Machine-learning estimates, not calculations

formula & functional & remark & result \\
\hline
TiN(100) on top of TaRu(101) & ML-predicted r2SCAN+rVV10 & - & separation work 3.4 J/m2 \\
RuAl(110) bonded to β-gallia-type Ga2O3(010) & ML-predicted r2SCAN+rVV10 & this method failed a lab check: a work of adhesion's change between two substrates & ideal work of separation (W_sep) 2.39 J/m2 \\
Dy(0001) on top of NiSi2(111) & ML-predicted r2SCAN+rVV10 & - & separation work 3.64 J/m2 \\
Ta(110) bonded to MoB2(01−12) & ML-predicted r2SCAN+rVV10 & this method has passed no lab check, and failed one on pairs that react & ideal work of separation (W_sep) 5.16 J/m2 \\
Al3Sc(111) bonded to AlF3(10−10) & ML-predicted r2SCAN+rVV10 & this method failed a lab check: a work of adhesion's change between two substrates & ideal work of separation (W_sep) 0.83 J/m2 \\
Pm-3m ScPt3(110) on Pm-3m ScAl3(110) & ML-predicted r2SCAN+rVV10 & - & separation work 5.57 J/m2 \\
Y(0001) bonded to Al-terminated Ti2AlN(0001) & ML-predicted r2SCAN+rVV10 & this method has passed no lab check, and failed one on pairs that react & ideal work of separation (W_sep) 2.78 J/m2 \\
YbSi2(11-20) on top of In(001) & ML-predicted r2SCAN+rVV10 & - & separation work 1.03 J/m2 \\